Machine-learning estimates, not calculations

## Pm-3m ScPt3(111) on P4/mmm CuAu(001)
estimated r2SCAN+rVV10 results
work of separation (WoS): 3.6 J m⁻²